Machine-learning estimates, not calculations

* cubic MgS (100) grown on orthorhombic Cd2GeAs4 (001): ML-estimated r2SCAN+rVV10 work of separation W_sep 0.4 J/m²
* tetragonal Zr3Si (100) grown on orthorhombic SiS2 (110): ML-estimated r2SCAN+rVV10 (remark: this method failed a lab check: work of separation) work of separation W_sep 2.05 J/m²
* TiN (001)/Sb2O3 (100) interface: ML-estimated r2SCAN+rVV10 (remark: this method failed a lab check: a work of adhesion's change between two substrates) work of separation W_sep 0.43 J/m²
* hexagonal Ti (10-10) grown on hexagonal CdSe (10-10): ML-estimated r2SCAN+rVV10 (remark: this method failed a lab check: work of separation) work of separation W_sep 2.21 J/m²
* monoclinic PbTi3O7 (001) grown on cubic Si (100): ML-estimated r2SCAN+rVV10 work of separation W_sep 1.76 J/m²
* fcc Pd (100) grown on NaTl-type LiGa (100): ML-estimated r2SCAN+rVV10 work of separation W_sep 3.65 J/m²
* tetragonal Nb5Ge3 (110) grown on cubic Mo3Si (110): ML-estimated r2SCAN+rVV10 work of separation W_sep 4.89 J/m²
* I222 Ag2BaSnSe4(010) on P4/mmm K2PdCl4(100): ML-estimated r2SCAN+rVV10 work of separation W_sep 0.2 J/m²